Crystal & Space group & Case & Method & Remark & Result \\
\hline
TlAl(BO3)2 & R-3 & - & ML-r²SCAN & - & hole effective mass along the c axis 4 m0 \\
CuTiTeO$_6$ & P$\bar{3}$1c & at 300 kelvin & ML-r2SCAN+U & - & percent of lattice heat conduction due to interband phonon tunneling 10 \\
Mg$_5$Au$_2$Ga & Pbam & - & ML-r²SCAN & - & predicted E$_{gap}$ with SO coupling 0.0 eV \\
Ni$_3$Ag$_2$Au$_3$ & Pmmm & - & ML-r²SCAN & - & imaginary permittivity ε″ at 633 nm 17 \\
Ba3Ca & Pm-3m & - & ML-r²SCAN & - & D(E$_F$) 1.0 per eV per atom \\
K$_3$RbNa$_5$I$_4$Cl$_5$ & P$\bar{3}$m1 & - & ML-r2SCAN+rVV10 & - & electron mass m* in the basal (ab) plane 0.4 m0 \\
silver(I) hexafluoroantimonate & R$\bar{3}$ & - & ML-r²SCAN & - & cohesive energy per atom 3.5 eV per atom \\
Y$_6$Co$_{14}$Si$_2$Ge$_8$C$_3$ & P$\bar{1}$ & - & ML-r²SCAN & - & energy by which FM order is favored over the best competing order -6 meV per magnetic atom \\
Be$_3$In$_2$P$_4$ & C2/c & Be vacancy defect (Vac$_{Be}$), optimal growth conditions for forming the defect & ML-r2SCAN with HSE06 band edges & further charges may be stable & defect formation energy of the -1 charge state for E$_F$ at the valence band edge 2.3 eV \\
BaMg9Cd2 & Cmcm & - & ML-r²SCAN & - & ΔE$_f$ with SOC -0.1 eV per atom \\
Mg$_5$Re$_2$H$_{12}$ & R$\bar{3}$m & - & ML-r2SCAN shifted to the HSE06 gap & - & predicted optical absorption onset relative to E$_g$ 0.33 eV \\
MgMnGa$_8$Co$_3$Pt$_3$ & Im$\bar{3}$m & - & ML-r²SCAN & - & spectral reflectance R(λ) at 650 nm 53 % \\
V$_6$SnIr & Pm$\bar{3}$ & - & ML-r²SCAN & - & sound velocity v$_T$ (shear mode) 3.3 km s⁻¹ \\
ZrSn$_3$O$_8$ & Immm & at 300 kelvin & ML-r²SCAN & - & C$_V$/V 2.5 MJ/(m³ K) \\
Fe5Pd4Ni3 & P4/mmm & - & ML-r²SCAN & - & absolute spin polarisation at the Fermi level 58 % \\
Ru2BiGa & Fm-3m & - & ML-r²SCAN & - & spectral reflectance R(λ) at 450 nm 50 % \\